Properties predicted by machine learning for materials that may not exist (not simulated directly):

We ran an ML model of a dielectric-dependent hybrid + SOC on the junction between β-Al0.75Ga1.25O3 and β-Al1.25Ga0.75O3 (substrate: β-Al0.5Ga1.5O3(−201)) (remark: this method failed a lab check) and found that its hole barrier from the first layer into the second is 0.2 eV.
When β-Al0.75Ga1.25O3/β-Al0.25In0.5Ga1.25O3 on β-AlIn0.25Ga0.75O3(001) is calculated with an ML model of a dielectric-dependent hybrid + SOC (remark: this method failed a lab check), the hole barrier from the first layer into the second is -0.3 eV.
When the junction between NaTaO3 and LaGa0.5Sc0.5O3 (substrate: PrScO3(001)) is calculated with an ML model of a dielectric-dependent hybrid + SOC (remark: this method failed a lab check), the hole barrier from the first layer into the second is 0.0 eV.
When the junction between β-In0.25Ga1.75O3 and β-Al1.25In0.25Ga0.5O3 (substrate: β-Ga2O3(010)) is calculated with an ML model of a dielectric-dependent hybrid + SOC (remark: this method failed a lab check), the hole barrier from the first layer into the second is 0.1 eV.
We ran an ML model of a dielectric-dependent hybrid + SOC on KTa0.75Nb0.25O3/BaHf0.5Sn0.5O3 on Ba0.5Pb0.5Hf0.5Ti0.5O3(001) (remark: this method failed a lab check) and found that its hole barrier from the first layer into the second is 0.5 eV.
When the junction between Sr0.5Ca0.5SnO3 and NaSbO3 (substrate: AgNbO3(001)) is calculated with an ML model of a dielectric-dependent hybrid + SOC (remark: this method failed a lab check), the hole barrier from the first layer into the second is 0.1 eV.
When the junction between KNbO3 and Ba0.5Sr0.5TiO3 (substrate: NdGaO3(001)) is calculated with an ML model of a dielectric-dependent hybrid + SOC (remark: this method failed a lab check), the hole barrier from the first layer into the second is -0.4 eV.
We ran an ML model of a dielectric-dependent hybrid + SOC on the junction between SrSnO3 and Ba0.5Sr0.5HfO3 (substrate: SrZrO3(001)) (remark: this method failed a lab check) and found that its hole barrier from the first layer into the second is -0.1 eV.
We ran an ML model of a dielectric-dependent hybrid + SOC on the junction between La0.5Bi0.5ScO3 and CaZrO3 (substrate: BaTiO3(001)) (remark: this method failed a lab check) and found that its hole barrier from the first layer into the second is 1.3 eV.
When AgNbO3/KTaO3 on SrTiO3(001) is calculated with an ML model of a dielectric-dependent hybrid + SOC (remark: this method failed a lab check), the hole barrier from the first layer into the second is 1.1 eV.
When the junction between KTa0.75Nb0.25O3 and Na0.5Ag0.5TaO3 (substrate: Y0.5Bi0.5Al0.25Sc0.75O3(001)) is calculated with an ML model of a dielectric-dependent hybrid + SOC (remark: this method failed a lab check), the hole barrier from the first layer into the second is -0.6 eV.
We ran an ML model of a dielectric-dependent hybrid + SOC on the junction between β-Al0.5In0.5GaO3 and β-Y2O3 (substrate: β-Al0.5Ga1.5O3(010)) (remark: this method failed a lab check) and found that its hole barrier from the first layer into the second is 0.2 eV.
When the junction between Ca0.5Pb0.5HfO3 and PbSnO3 (substrate: K0.5Ag0.5TaO3(001)) is calculated with an ML model of a dielectric-dependent hybrid + SOC (remark: this method failed a lab check), the hole barrier from the first layer into the second is 0.6 eV.
We ran an ML model of a dielectric-dependent hybrid + SOC on β-Al1.5In0.25Ga0.25O3/β-Al0.5In0.25Ga1.25O3 on β-Al0.5In0.5GaO3(010) (remark: this method failed a lab check) and found that its hole barrier from the first layer into the second is -0.3 eV.
We ran an ML model of a dielectric-dependent hybrid + SOC on KTaO3/SrGeO3 on LaAl0.75Lu0.25O3(001) (remark: this method failed a lab check) and found that its hole barrier from the first layer into the second is -0.4 eV.
We ran an ML model of a dielectric-dependent hybrid + SOC on the junction between KNbO3 and Ba0.5Sr0.5TiO3 (substrate: LaScO3(001)) (remark: this method failed a lab check) and found that its hole barrier from the first layer into the second is -0.1 eV.
When β-In2O3/β-Al0.25In0.25Ga1.5O3 on β-Al0.75In0.5Ga0.75O3(010) is calculated with an ML model of a dielectric-dependent hybrid + SOC (remark: this method failed a lab check), the hole barrier from the first layer into the second is 0.2 eV.
When the junction between β-Al0.75Ga1.25O3 and β-Al0.75In0.25GaO3 (substrate: β-AlIn0.25Ga0.75O3(010)) is calculated with an ML model of a dielectric-dependent hybrid + SOC (remark: this method failed a lab check), the hole barrier from the first layer into the second is 0.0 eV.
We ran an ML model of a dielectric-dependent hybrid + SOC on the junction between La0.5Y0.5Ga0.25Sc0.75O3 and La0.5Y0.5ScO3 (substrate: AgNbO3(001)) (remark: this method failed a lab check) and found that its hole barrier from the first layer into the second is -0.1 eV.
We ran an ML model of a dielectric-dependent hybrid + SOC on the junction between Ba0.5Sr0.5Sn0.25Ti0.75O3 and SrHfO3 (substrate: KNbO3(001)) (remark: this method failed a lab check) and found that its hole barrier from the first layer into the second is 0.5 eV.
We ran an ML model of a dielectric-dependent hybrid + SOC on the junction between Y0.5Bi0.5ScO3 and LaAl0.5Y0.5O3 (substrate: BiAlO3(001)) (remark: this method failed a lab check) and found that its hole barrier from the first layer into the second is 1.1 eV.
When the junction between K0.5Na0.5TaO3 and LaSc0.75Lu0.25O3 (substrate: SrTiO3(001)) is calculated with an ML model of a dielectric-dependent hybrid + SOC (remark: this method failed a lab check), the hole barrier from the first layer into the second is -0.6 eV.
When the junction between LaAlO3 and CaSnO3 (substrate: LaAlO3(001)) is calculated with an ML model of a dielectric-dependent hybrid + SOC (remark: this method failed a lab check), the hole barrier from the first layer into the second is 0.6 eV.
We ran an ML model of a dielectric-dependent hybrid + SOC on the junction between β-Al1.25In0.5Ga0.25O3 and β-Al0.5Ga1.5O3 (substrate: β-Al0.25In0.25Ga1.5O3(−201)) (remark: this method failed a lab check) and found that its hole barrier from the first layer into the second is 0.0 eV.